Machine-learning estimates, not calculations

Task: estimate the ML-predicted r2SCAN result for N substituting O and migrating via a O vacancy, q = -1 in monoclinic HfO2.
Answer: energy barrier for diffusion (excluding formation) 2.98 eV